A fitted model's guesses for known or invented materials (not calculations):

In0.1875Ga0.8125As0.9375Sb0.0625/In0.875Ga0.125As0.3125P0.6875 heterojunction on a (001) GaAs substrate
functional: ML-HSE06 with spin–orbit coupling
remark: this method failed a lab check
conduction band offset of the second layer with respect to the first layer: -0.05 eV

Hg0.3125Zn0.4375Cd0.25S/GaAsP (75% P) heterojunction on a (001) GaP substrate
functional: ML-HSE06 with spin–orbit coupling
remark: this method failed a lab check
conduction band offset of the second layer with respect to the first layer: 0.89 eV

In0.375Ga0.625As0.8125Sb0.1875/InP on InP(110)
functional: ML-HSE06 with spin–orbit coupling
remark: this method failed a lab check
conduction band offset of the second layer with respect to the first layer: 0.21 eV

GaSb/In0.625Al0.375P on InAs(110)
functional: ML-HSE06 with spin–orbit coupling
remark: this method failed a lab check
conduction band offset of the second layer with respect to the first layer: -0.38 eV